Machine-learning estimates, not calculations

film of ScB₂(101̄1) (P6/mmm) on Sc₂O₂S(0001) (P6₃/mmc) by surrogate r2SCAN+rVV10 (remark: this method failed a lab check: work of separation) => work of separation 1.2 J/m2